interface of InAsP (P fraction 0.5625) with Cd0.4375Mg0.5625S0.625Se0.375, strained to InP (110) by ML-HSE06+SOC -> predicted band gap E_g of Cd0.4375Mg0.5625S0.625Se0.375 2.81 eV
interface of In0.25Al0.0625Ga0.6875As with HgCdSe (Hg fraction 0.375), strained to InP (110) by ML-HSE06+SOC -> predicted band gap E_g of Hg0.375Cd0.625Se 0.66 eV